Estimates for ideal, clean interfaces

F-43m YNiBi(110)/Fm-3m KH(110) interface by ML-estimated r2SCAN+rVV10 → work per unit area to separate the interface into two free surfaces 0.76 J/m^2